These calculated values have been blurred a little, so none is exact.

The approximate r²SCAN value of the interfacial segregation energy relative to bulk AlN for Mn_Al or Mn_Ga at the AlN/GaN(0001) interface (2.85×10¹⁴/cm²) (remark: a nearly equal site gives another shift) is about 0.0 eV.
Our approximate HSE06 estimate of the migration barrier in the (0 0 1) plane for Zn migration by the interstitial mechanism in BN (P63/mmc, hexagonal, charge 0) is 0.43 eV.
The approximate PBE0 prediction for the (+/0) charge transition level above the VBM of Si-site Sn complexed with Si-site Zr (SnSi–ZrSi) in low quartz (SiO2) is 1.4 eV.
Approximate r²SCAN | C on Si's site next to C on Si's site in beta-Si3N4 (P63/m) (remark: C_Si–C_Si(-4) may not be converged) | pairing energy for C_Si^2- + C_Si^2- -> (C_Si–C_Si)^4- (energy released on pairing) | 1.36 eV
The approximate dielectric-dependent hybrid + spin-orbit coupling prediction for the Ec(CaZrO3) - Ec(PbSnO3) of a PbSnO3/CaZrO3 heterostructure, (001) orientation, at the in-plane lattice constant of SrSn0.5Ti0.5O3 (remark: this method failed a lab check: barrier for electrons) is 2.17 eV.
We consider migration of the Pt_Nb–v_Nb pair in bcc Nb, for which the approximate r²SCAN binding energy of the solute-vacancy pair (positive when bound) is 0.3 eV.
The approximate HSE06 functional places the E_mig for 3D diffusion for W migration by the interstitial mechanism in ZnTe (F-43m, zinc-blende, charge 0, unpaired electrons: 4) (remark: The search reached its limit of time before it had tried every likely hop, so a lower path is likelier than usual) at about 0.7 eV.
